Estimates, from a fitted model

Properties of Ti2AlSi
ML-estimated transverse sound velocity: 4343 m/s